Lu5O12Ru2 (C2/m, #12), neutral Ru monovacancy (V_Ru), Ru-rich
functional: ML-r2SCAN
formation energy: 5.99 eV

In3NbSnTi7 (P-43m, #215), neutral Ti monovacancy (V_Ti), Ti-rich
functional: ML-r2SCAN
formation energy: 1.24 eV

CMnV2 (P63/mmc, #194), neutral Mn monovacancy (v_Mn), Mn-rich
functional: ML-r2SCAN
formation energy: 1.84 eV

Ge2K3Nb3O13 (P-62m, #189), neutral O monovacancy (V_O), O-rich
functional: ML-r2SCAN
formation energy: 3.30 eV

Ag2Al2S3Te (C2, #5), neutral Al monovacancy (V_Al), Al-rich
functional: ML-r2SCAN
formation energy: 5.05 eV

GeH2MnO6P (C2/m, #12), neutral P monovacancy (V_P), P-rich
functional: ML-r²SCAN+U
formation energy: 8.89 eV

As7Ga2La5V9 (P-4m2, #115), neutral La monovacancy (v_La), La-rich
functional: ML-r2SCAN
formation energy: 3.59 eV

Fe2Ge4Ir2V3 (Ima2, #46), neutral Ir monovacancy (v_Ir), Ir-rich
functional: ML-r2SCAN
formation energy: 1.60 eV

Rh2Si (Pnma, #62), neutral Rh monovacancy (V_Rh), Rh-rich
functional: ML-r²SCAN+rVV10
formation energy: 1.54 eV

Al9BO18SrZr (P63/m, #176), neutral B monovacancy (V_B), B-rich
functional: ML-r2SCAN
formation energy: 10.34 eV

Cr3InK4O16Si4 (P2, #3), neutral O monovacancy (V_O), O-rich
functional: ML-r²SCAN+U
formation energy: 5.24 eV

InLi4Ni (P6/mmm, #191), neutral Ni monovacancy (V_Ni), Ni-rich
functional: ML-r2SCAN
formation energy: 0.34 eV

HgZn3Se4 (P-43m), neutral Hg vacancy, Hg-rich
functional: ML-r²SCAN+rVV10
formation energy: 2.22 eV

C4H10N3O5P (P-1, #2), neutral P monovacancy (V_P), P-rich
functional: ML-r2SCAN
formation energy: 7.80 eV

PRh3O6 (R3), neutral O vacancy, O-rich
functional: ML-r²SCAN+U
formation energy: 3.35 eV

Ca3Ge2O7 (Cmc21, #36), neutral O monovacancy (V_O), O-rich
functional: ML-r2SCAN
formation energy: 4.80 eV

Na4AgCl3 (P4/mmm), neutral Cl vacancy, Cl-rich
functional: ML-r²SCAN+rVV10
formation energy: 4.30 eV

B4Ba2Ni5 (Fmmm, #69), neutral Ni monovacancy (V_Ni), Ni-rich
functional: ML-r2SCAN
formation energy: 1.61 eV

Ti2Nb2C3 (C2/m), neutral C vacancy, C-rich
functional: ML-r2SCAN
formation energy: 2.21 eV

Al3Co2Mn (P-3m1, #164), neutral Mn monovacancy (V_Mn), Mn-rich
functional: ML-r2SCAN
formation energy: 0.24 eV

MgZnSe2 (Pmn21), neutral Mg vacancy, Mg-rich
functional: ML-r²SCAN+rVV10
formation energy: 5.40 eV

HfMnZn (R-3m, #166), neutral Zn monovacancy (V_Zn), Zn-rich
functional: ML-PBEsol
formation energy: 2.18 eV

AcO8Rb3V2 (P-3m1, #164), neutral O monovacancy (v_O), O-rich
functional: ML-r2SCAN
formation energy: 5.53 eV

CuGaZr4 (I422, #97), neutral Cu monovacancy (V_Cu), Cu-rich
functional: ML-r2SCAN
formation energy: 1.42 eV